Estimated by a model fitted to DFT

With estimated r2SCAN+rVV10, we obtain for the Re(0001)/C49-structured HfSi2(111) interface (remark: this method has passed no lab check, and failed one on pairs that react) an ideal work of separation (W_sep) of 4.23 J/m^2.

Calculations on the cubic LaB6(111)/antiperovskite Ti3InN(100) interface with estimated r2SCAN+rVV10 yield a separation work of 2.46 J/m^2.

Calculations on the hexagonal WN(0001)/rhombohedral RbDyO2(10-14) interface with estimated r2SCAN+rVV10 (remark: this method failed a lab check: work of separation) yield a separation work of 1.72 J/m^2.

With estimated r2SCAN+rVV10, we obtain for the rutile IrO2(110)/tetragonal PaAs2(001) interface a separation work of 2.93 J/m^2.